Estimated by a model fitted to DFT

At the ML-HSE06 level, the O_Si-Sn_Ge pair in SiGe, ordered as zinc blende (the real alloy is random) shows a binding energy associated with O_Si(-2) + Sn_Ge(0) → O_Si–Sn_Ge(-2) of 0.64 eV.
According to ML-HSE06, the Cu_Ga-Li_i pair in wurtzite GaN has a stabilization energy of the pair in Cu_Ga(-1) + Li_i(+1) → Cu_Ga–Li_i(0) of 0.89 eV.
At the surrogate HSE06 level, a complex of substitutional yttrium on the zirconium sublattice and a beryllium atom at an interstitial site in HfZrO4 [Pc] (an ordered alloy) (remark: shallow levels aren't counted) shows a transition level below conduction band (-1/-3) of 0.17 eV.
According to estimated HSE06, I on O's site next to Ta on Zr's site in monoclinic ZrO2 has a reaction energy gain for I_O(+3) + Ta_Zr(+1) → I_O–Ta_Zr(+4) of -0.42 eV.
At the ML-HSE06 level, the S_O-Ni_i complex in wurtzite ZnO shows a binding energy of the complex formed via S_O(0) + Ni_i(+2) → S_O–Ni_i(+2) of 0.18 eV.
According to ML-predicted HSE06, Co at an interstitial site and substitutional Zr on the Ga site side by side in β-Ga2O3 [C2/m] has a neutral complex dissociation energy of -0.42 eV.
At the ML-predicted HSE06 level, a nearest-neighbor pair of W at an Al site and substitutional Hf on the Al sublattice in α-Al2O3 shows a binding energy of the pair in charge state -3 of 1.75 eV.
At the surrogate HSE06 level, Ge in place of one Ti atom next to Ta in place of one Ti atom in anatase TiO2 shows a stabilization energy of the pair in Ge_Ti(0) + Ta_Ti(+1) → Ge_Ti–Ta_Ti(+1) of 0.02 eV.
According to ML-predicted HSE06, La at a site normally held by B next to Sr substituting for B in BN [F-43m] has a binding energy (attraction positive) for La_B(0) + Sr_B(+1) → La_B–Sr_B(+1) of 1.61 eV.
According to estimated HSE, a defect pair of boron substituting for magnesium and vanadium at an interstitial site in rock-salt MgO has an E_bind (> 0 is attractive) for B_Mg^{×} + vanadium_i^{×} ⇌ (B_Mg–vanadium_i)^{×} of 3 eV.
According to surrogate HSE06, Ge replacing an Al atom next to Sn substituting for Al in 2H-AlN (remark: shallow levels aren't counted) has a ε(0/-2) referenced to the valence band edge of 4.92 eV.
At the ML-estimated HSE06 level, copper replacing an indium atom next to an iron atom at an interstitial site in zinc-blende InP shows a Fermi-level-dependent binding energy at mid-gap of 1.31 eV.
At the estimated HSE06 level, Lu on Hf's site next to N on O's site in monoclinic HfO2 shows a reaction energy gain for Lu_Hf(-1) + N_O(+5) → Lu_Hf–N_O(+4) of 1.4 eV.
According to ML-predicted r2SCAN, Si migration by the interstitial mechanism in AlAs [F-43m] (zinc-blende, charge +4) has a migration enthalpy of 1.95 eV.
At the surrogate HSE06 level, Zr at a site normally held by Si adjacent to the B-on-Si substitution in β-Si3N4 shows a binding energy in the neutral charge state of 0.45 eV.
At the surrogate HSE06 level, the nearest-neighbour pair of Zr on the Al sublattice and Sn occupying one La site in rhombohedral LaAlO3 [R-3c] shows a binding energy of the pair in charge state +2 of 0.12 eV.
At the ML-estimated r2SCAN level, the 0 state of Zr interstitial in GaSb [F-43m] (zinc-blende) shows a diffusion barrier of 1.47 eV.
At the estimated HSE06 level, the nearest-neighbour pair of a single I atom replacing O and the Zn-on-In substitution in bixbyite In2O3 [Ia-3] (remark: shallow levels aren't counted) shows a +4/+2 level relative to the VBM of 0.42 eV.
According to estimated HSE06, a complex of a single Be atom replacing Si and a single Br atom replacing C at nearest-neighbour separation in zinc-blende SiC has a fixed-charge binding energy for Be_Si(-2) + Br_C(+3) → Be_Si–Br_C(+1) of 4.31 eV.
According to ML-estimated HSE06, Ti on the Cu site beside Sn on the Cu site in Cu2O [Pn-3m] has a binding energy for Sn_Cu(0) + Ti_Cu(0) → Sn_Cu–Ti_Cu(0) of 0.74 eV.
At the estimated HSE06 level, the first-neighbour pair formed by a vacant O site and W at a site normally held by Zr in zircon, ZrSiO4 (remark: shallow levels aren't counted) shows a +4/+2 level relative to the VBM of 2.25 eV.
At the ML-HSE06 level, Al on Ce's site next to Zn on Ce's site in ceria (CeO2) [Fm-3m] shows a binding energy of the +2 complex of 1.06 eV.
According to ML-HSE06, Si on Y's site next to interstitial N in cubic Y2O3 (remark: shallow levels aren't counted) has a charge transition level (+5/+4) below the conduction band minimum of 5.6 eV.
At the ML-estimated HSE06 level, the Mg_W-Ta_W complex in 2H-WS2 (remark: shallow levels aren't counted) shows a ε(-2/-3) referenced to the valence band edge of 1.34 eV.